amorphous Sb35La14Se32Te19 was studied in ML-DFT-r2SCAN (remark: a learned potential made the glass), where its low-frequency dielectric constant equals 34.7.

melt-quenched amorphous La0.63B0.37 was studied in ML-DFT-r2SCAN (remark: a learned potential made the glass), where its energy of formation ΔEf equals -0.14 eV atom⁻¹.

Within ML-r2SCAN+rVV10 with HSE06 band edges, Cu2CdGeSe4(103) on top of Cs2Te(111) [Fm-3m], fit 2 is found to have a VBO (Cu2CdGeSe4 − Cs2Te) of -0.16 eV.

MgAl2Zn4CdSe8 (space group P1) was studied in ML-r2SCANh, where its electronic dielectric constant equals 5.71.

Within ML-DFT-r2SCAN, glassy silicon scandium oxynitride (Sc/(Si+Sc) = 0.13, N/(N+O) = 0.27) (remark: a learned potential made the glass) is found to have a predicted Eg including tail states of 3.31 eV.

The (100) surface of Ag2(SeO3)2(SeO4) (space group Cmc21) (from the bulk band edges) was studied in ML-r2SCAN+rVV10, where its valence band maximum below the vacuum level equals 7.59 eV.

Within ML-r2SCAN with HSE06's shift, amorphous As15Ge57Se13Ga15 (remark: a learned potential made the glass; this method failed a lab check) is found to have a predicted optical gap E_opt from Tauc extrapolation of 0.58 eV.

The (11-20) surface plane of TcFeSi (space group P3m1) was studied in ML-RPBE, where its RPBE-calculated hydrogen adsorption energy ΔE_H* equals -0.53 eV.

Within ML-r2SCAN+rVV10 with HSE06 band edges, a vacant Te site in MgGa2TeS3 (space group P1) (in the growth that favours it most) (remark: further charges may be stable) is found to have an energy of defect formation with the Fermi level at the gap centre of 2.06 eV.

a VB2(10-12)/ScAlN2(100) [wurtzite (11-20)] stack, fit 4 was studied in ML-r2SCAN+rVV10 with HSE06 band edges (remark: this method failed a lab check), where its barrier height ΦBn equals 1.74 eV.

The (0001) surface plane of SrMg2N2 (space group P-3m1) (from the bulk band edges) was studied in ML-DFT-r2SCAN, where its valence band maximum below the vacuum level equals 3.22 eV.

Within ML-r2SCAN+rVV10 with HSE06 band edges, NiAl(110) on LaInO3(001) (orthorhombic perovskite structure) is found to have a barrier height ΦBn of 1.27 eV.

The (111) surface of Ir5Al3 (space group P2/m) was studied in ML-DFT-r2SCAN, where its surface energy equals 2.25 J m-2.

monolayer antimonene/Ru(10-11) was studied in ML-r2SCAN+rVV10 with HSE06 band edges (remark: this method failed a lab check), where its barrier height ΦBn equals 0.95 eV.

Within ML-DFT-r2SCAN, the (100) surface plane of HfMg2 (space group Imma) is found to have a work function of 3.62 eV.

P-62m TaN(11-20) on Fm-3m RbBr(110) was studied in ML-r2SCAN+rVV10 with HSE06 band edges (remark: this method failed a lab check), where its barrier height ΦBn equals 3.68 eV.

Within ML-r2SCAN+rVV10 and HSE06, K4Mn3CoCN3 (space group P21) is found to have an electronic dielectric constant of 5.96.

glassy Al0.75Sn0.18In0.07O1.59 was studied in ML-r2SCAN+rVV10 (remark: a learned potential made the glass), where its energy of formation ΔEf equals -2.78 eV atom⁻¹.

Within ML-HSE06 + spin-orbit coupling, CdS0.75Te0.25/In0.625Ga0.375P on GaSb(001) (remark: this method failed a lab check) is found to have a CBO (In0.625Ga0.375P − CdS0.75Te0.25) of 0.06 eV.

amorphous Zr49Ga7Te44 was studied in ML-r2SCAN+rVV10 (remark: a learned potential made the glass), where its energy of formation ΔEf equals -0.65 eV atom⁻¹.

Fe vacancy in CsFeSi2O6 (space group P1) (in the growth that favours it most) was studied in ML-r2SCAN with HSE06 band edges (remark: further charges may be stable), where its energy of defect formation with the Fermi level at the gap centre equals 3.72 eV.

Within ML-DFT-r2SCAN, Ti3BeN (space group Cmcm) is found to have a predicted electronic band gap of 0.00 eV.

A H interstitial defect in CaCuAs (space group P63/mmc) (in the growth that favours it most) was studied in ML-r2SCAN with HSE06 band edges (remark: further charges may be stable), where its energy of defect formation with the Fermi level at the gap centre equals 0.50 eV.

Y6Sn23Bi (space group Fm-3m) was studied in ML-DFT-r2SCAN, where its bulk modulus equals 57 GPa.

Within ML-DFT-r2SCAN, Sc2InSe (space group R3m) is found to have a shear modulus G of 40.4 GPa.

The (010) surface of ZnSnSe2 (space group Pna21) was studied in ML-DFT-r2SCAN, where its surface energy equals 0.20 J m-2.

Within ML-r2SCAN+rVV10, CsNaPdCl6 (space group P312) is found to have a hole effective mass mh* of 12.8 m_e.

Pnnm CrB4(001) on C2/m SrBi2O4(100) was studied in ML-r2SCAN+rVV10 (remark: this method failed a lab check), where its work of separation W_sep equals 1.08 J m-2.

Within ML-DFT-r2SCAN, Y3GaTe6 (space group Cmc21) is found to have an effective mass of electrons of 0.55 m_e.

The (103) surface plane of Ti5CrIn2 (space group I4/mcm) was studied in ML-RPBE, where its adsorption energy of CO calculated with the RPBE functional equals -2.72 eV.

A neutral Ag vacancy in NaAgSnTe2S (space group P21) (Ag-rich) was studied in ML-r2SCAN+rVV10, where its ΔEf equals 0.77 eV.

ZrMnNi4 (space group F-43m) was studied in ML-DFT-r2SCAN, where its intrinsic resistivity at 300 K equals 26.5 μΩ-cm.